At the ML model of a dielectric-dependent hybrid + spin-orbit coupling level, β-Al0.75In0.25GaO3/β-In0.5Ga1.5O3 on β-Ga2O3(001) (remark: this method failed a lab check) shows a VBM of the first layer relative to the second layer of -0.2 eV.